Estimated by a model fitted to DFT

Q: What does ML-estimated r2SCAN+rVV10 give for Ta3B2 (111) on top of LaZn5 (10-10)?
A: The interface separation energy is 3.85 J m⁻².

Q: What does ML-estimated r2SCAN+rVV10 give for TaN-terminated ε-Fe2N-type Ta2N (11−21) covered by Ir (001) (remark: this method has passed no lab check, and failed one on pairs that react)?
A: The work of interfacial separation per unit area is 6.02 J m⁻².

Task: estimate the ML-estimated r2SCAN+rVV10 result for CoGa (111) on top of ScTe (10-10).
Answer: interface separation energy 1.92 J m⁻²

Q: What does ML-estimated r2SCAN+rVV10 give for Si2CN4 (100) on top of AlF3 (11-20)?
A: The interface separation energy is 1.28 J m⁻².

Q: What does ML-estimated r2SCAN+rVV10 give for Cr3C (011) on top of PtSi (101)?
A: The interface separation energy is 3.89 J m⁻².

Q: What does ML-estimated r2SCAN+rVV10 give for Pm-3m ZrRu(110) on P63/mmc VP(10-10)?
A: The interface separation energy is 3.5 J m⁻².

Q: What does ML-estimated r2SCAN+rVV10 give for Ti2O (0001) on top of cubic ZnS (111)A (remark: this method failed a lab check: work of separation)?
A: The interface separation energy is 2.55 J m⁻².

Q: What does ML-estimated r2SCAN+rVV10 give for R-3m LiPb(11-20) on Pnma Sr3SiO(010) (remark: this method failed a lab check: work of separation)?
A: The interface separation energy is 0.82 J m⁻².

Task: estimate the ML-estimated r2SCAN+rVV10 result for scheelite-type PbWO4 (001) covered by CuPd (110) (remark: this method failed a lab check: a work of adhesion's change between two substrates).
Answer: work of interfacial separation per unit area 0.9 J m⁻²

Task: estimate the ML-estimated r2SCAN+rVV10 result for Au (111) on top of NdS (100).
Answer: interface separation energy 1.75 J m⁻²

Q: What does ML-estimated r2SCAN+rVV10 give for NbAs2 (20-1) on top of MoP (10-10)?
A: The interface separation energy is 1.69 J m⁻².

Q: What does ML-estimated r2SCAN+rVV10 give for P63/mmc MnBi(10-10) on P-3m1 SrMg2N2(10-11) (remark: this method failed a lab check: work of separation)?
A: The interface separation energy is 0.74 J m⁻².

Task: estimate the ML-estimated r2SCAN+rVV10 result for Ti (10-11) on top of CoGa (110).
Answer: interface separation energy 4.17 J m⁻²

Task: estimate the ML-estimated r2SCAN+rVV10 result for Nb2C (100) on top of VTc (110).
Answer: interface separation energy 3.85 J m⁻²

Task: estimate the ML-estimated r2SCAN+rVV10 result for Fm-3m LaN(100) on Pm-3m BaZrO3(110).
Answer: interface separation energy 0.72 J m⁻²

Task: estimate the ML-estimated r2SCAN+rVV10 result for AlO2H (100) on top of MgTe (10-10).
Answer: interface separation energy 0.33 J m⁻²